README: all listed values are machine-learned estimates of what the stated method would give and should not be cited as calculations or measurements. Some random noise has been added.

The table lists the estimated r2SCAN interface segregation energy for interstitial Hf at the interface of Sc3Si5 on Si(001) (remark: an idealized interface) as about -1.28 eV.
The estimated r2SCAN functional places the interfacial segregation energy for one Na atom in an interstitial position at an interface site in the TaIr3/Si(110) stack (remark: an idealized interface) at about -1.87 eV.
The interface segregation energy obtained with estimated r2SCAN for one Li atom in an interstitial position at the junction of WGe2 and Si(001) (remark: an idealized interface) is about -0.7 eV.
According to estimated r2SCAN, the dopant segregation energy (positive if the dopant prefers the semiconductor interior to every interface site) for Sn occupying one Si site located at the Si(001)/Hf (hcp) boundary (remark: an idealized interface) equals -0.6 eV.
The short answer is that the estimated r2SCAN interfacial segregation energy for N on the Si sublattice at the Si(110) face beneath a layer of CaSi (CrB type) (remark: an idealized interface) is about -1.7 eV.
Evaluating the segregation energy (energy change on moving the dopant from inside the semiconductor to its most stable interface site) for the Sn-on-Si substitution sitting between the Re (hcp) film and the Si(110) surface (remark: an idealized interface) with estimated r2SCAN gives about -0.3 eV.
Next is As at a site normally held by Si at the buried interface of HfGe-covered SiGe(001) (remark: an idealized interface), where estimated r2SCAN puts the energy of segregation (dopant at the optimal interface site minus dopant in the semiconductor) at about -1.1 eV.
As for Se occupying one Si site at the boundary between Si(001) and a film of amorphous Y2O3 (remark: an idealized interface; a learned potential made the glass), the interface segregation energy (lowest-energy interface site minus semiconductor bulk site) with estimated r2SCAN comes out at about -0.7 eV.
